Q: What does ML-r2SCAN+rVV10 give for RaSrZr2O6 (C222, #21)?
A: The bulk modulus B_0 is 155 GPa.

Task: estimate the ML-r2SCAN+rVV10 result for K2YCuSe3 (P63/mmc, #194).
Answer: bulk modulus B_0 40.6 GPa

Task: estimate the ML-r2SCAN+U result for MgTi3V9O16 (P2/c, #13).
Answer: bulk modulus B_0 173 GPa

Task: estimate the ML-r2SCAN result for Zr3RhN (Cmcm, #63).
Answer: bulk modulus B_0 173 GPa

Q: What does ML-r2SCAN give for NaCoO3 (C2/m, #12)?
A: The bulk modulus B_0 is 95 GPa.

Task: estimate the ML-r2SCAN result for Mg4Zr3Ag4Pd3 (Fmmm).
Answer: bulk modulus B_0 99 GPa

Q: What does ML-r2SCAN give for Y3BeCo6Au2 (R-3m, #166)?
A: The bulk modulus B_0 is 120 GPa.

Q: What does ML-r2SCAN give for Mn2SiSbMo2 (Cmcm, #63)?
A: The bulk modulus B_0 is 137 GPa.

Task: estimate the ML-r2SCAN result for KTi3N4 (R-3m, #166).
Answer: bulk modulus B_0 188 GPa

Task: estimate the ML-r2SCAN result for Er3In3Pd4Pt8 (Fmmm).
Answer: bulk modulus B_0 163 GPa

Q: What does ML-r2SCAN give for Sc4MgAu5 (P4/mmm, #123)?
A: The bulk modulus B_0 is 108 GPa.

Q: What does ML-r2SCAN+rVV10 give for RbCdInBi2 (P2/m, #10)?
A: The bulk modulus B_0 is 24.4 GPa.

Q: What does ML-r2SCAN give for IrVO4 (I41md, #109)?
A: The bulk modulus B_0 is 273 GPa.

Q: What does ML-r2SCAN give for Sc3HfPd8 (R3m, #160)?
A: The bulk modulus B_0 is 152 GPa.

Task: estimate the ML-r2SCAN result for Hf2Ta3Al5 (C2/m, #12).
Answer: bulk modulus B_0 149 GPa

Q: What does ML-PBEsol give for TaNi6In (P4/mmm, #123)?
A: The bulk modulus B_0 is 213 GPa.

Q: What does ML-r2SCAN give for Ta2NbCr2 (R-3m, #166)?
A: The bulk modulus B_0 is 205 GPa.

Q: What does ML-r2SCAN+U give for CaCr4(PO4)4 (P1, #1)?
A: The bulk modulus B_0 is 86 GPa.

Task: estimate the ML-r2SCAN result for TcB5Ir7W2 (I4mm, #107).
Answer: bulk modulus B_0 346 GPa

Task: estimate the ML-r2SCAN result for Mg5Re2 (P-6m2, #187).
Answer: bulk modulus B_0 71 GPa

Q: What does ML-r2SCAN give for Re3OsO (P-3m1)?
A: The bulk modulus B_0 is 219 GPa.

Task: estimate the ML-r2SCAN result for Ca2Mg3Be3C8O24 (R32, #155).
Answer: bulk modulus B_0 103 GPa

Q: What does ML-r2SCAN+rVV10 give for BaGeCu2 (Pnma, #62)?
A: The bulk modulus B_0 is 58 GPa.

Q: What does ML-r2SCAN give for Li4Cr3Ti3V2O16 (Cm, #8)?
A: The bulk modulus B_0 is 152 GPa.